Neural-network predictions for possibly hypothetical materials (not calculations)

We ran ML-r2SCAN on the neutral oxygen vacancy in Sr3Si2O7 (I4/mmm, No. 139) (O-rich) and found that its defect formation enthalpy ΔHf is 6.24 eV.
We ran ML-r2SCAN on the neutral magnesium vacancy in MgNiZr2 (Cmcm, No. 63) (Mg-rich) and found that its defect formation enthalpy ΔHf is 1.74 eV.
When the neutral niobium vacancy in Cd2ZnNb6Sc3N15 (P2/m, No. 10) (Nb-rich) is calculated with ML-r2SCAN, the defect formation enthalpy ΔHf is 7.40 eV.
We ran ML-r2SCAN+U on a neutral O vacancy in NiSeO4 (Pnma) (O-rich) and found that its defect formation enthalpy ΔHf is 1.34 eV.
When the neutral scandium vacancy in Sc6GeS3 (P2_1/m, No. 11) (Sc-rich) is calculated with ML-r2SCAN, the defect formation enthalpy ΔHf is 1.00 eV.
When the neutral antimony vacancy in RhTi5Sb2 (I4/mcm, No. 140) (Sb-rich) is calculated with ML-r2SCAN+rVV10, the defect formation enthalpy ΔHf is 3.72 eV.
When the neutral nitrogen vacancy in ordered Mo0.5W0.5N (P-6m2, No. 187) (N-rich) is calculated with ML-r2SCAN, the defect formation enthalpy ΔHf is 0.84 eV.
When a neutral Si vacancy in Ni2SiO4 (Fddd) (Si-rich) is calculated with ML-r2SCAN+U, the defect formation enthalpy ΔHf is 12.67 eV.
When a neutral S vacancy in Be4Ag6HgGe3S14 (Pmn21) (S-rich) is calculated with ML-HSE06, the defect formation enthalpy ΔHf is 1.55 eV.
We ran ML-r2SCAN+U on a neutral Y vacancy in Y4CuReO9 (Cmcm) (Y-rich) and found that its defect formation enthalpy ΔHf is 8.96 eV.
We ran ML-r2SCAN on the neutral zirconium vacancy in Ti2ZrC (P3m1, No. 156) (Zr-rich) and found that its defect formation enthalpy ΔHf is 3.41 eV.
We ran ML-r2SCAN on the neutral oxygen vacancy in C5A3 (pentacalcium trialuminate) (O-rich) and found that its defect formation enthalpy ΔHf is 6.38 eV.
We ran ML-r2SCAN on the neutral silicon vacancy in Mg6SrSi2 (C2/m, No. 12) (Si-rich) and found that its defect formation enthalpy ΔHf is 1.51 eV.
We ran ML-r2SCAN on a neutral Mo vacancy in Sc2Mo4O15 (P21/c) (Mo-rich) and found that its defect formation enthalpy ΔHf is 11.55 eV.
We ran ML-r2SCAN on the neutral arsenic vacancy in SnCdAsP (I2_12_12_1, No. 24) (As-rich) and found that its defect formation enthalpy ΔHf is 1.81 eV.
When the neutral zinc vacancy in Zn8NiTa3 (R3m, No. 160) (Zn-rich) is calculated with ML-r2SCAN, the defect formation enthalpy ΔHf is 1.26 eV.
We ran ML-r2SCAN on the neutral cobalt vacancy in Ru5CoNb4 (C2/m, No. 12) (Co-rich) and found that its defect formation enthalpy ΔHf is 1.85 eV.
When a neutral Al vacancy in Tm2AlSi2 (Immm) (Al-rich) is calculated with ML-r2SCAN, the defect formation enthalpy ΔHf is 1.68 eV.
We ran ML-r2SCAN+rVV10 on a neutral Cd vacancy in Li2CdTiTe4 (I-42m) (Cd-rich) and found that its defect formation enthalpy ΔHf is 2.60 eV.
We ran ML-r2SCAN on the neutral boron vacancy in Mn3Fe8Si3B6Ru4 (Immm, No. 71) (B-rich) and found that its defect formation enthalpy ΔHf is 1.18 eV.
We ran ML-HSE06 on the neutral oxygen vacancy in zircon (ZrSiO4) (O-rich) and found that its defect formation enthalpy ΔHf is 5.94 eV.
We ran ML-r2SCAN+rVV10 on the neutral selenium vacancy in InLa3Se6 (Pnnm, No. 58) (Se-rich) and found that its defect formation enthalpy ΔHf is 2.18 eV.
We ran ML-r2SCAN on the neutral iodine vacancy in CaI2S4 (Pbcm, No. 57) (I-rich) and found that its defect formation enthalpy ΔHf is 0.81 eV.
When the neutral nickel vacancy in Ir4Ni2Co3 (C2/m, No. 12) (Ni-rich) is calculated with ML-r2SCAN, the defect formation enthalpy ΔHf is 1.65 eV.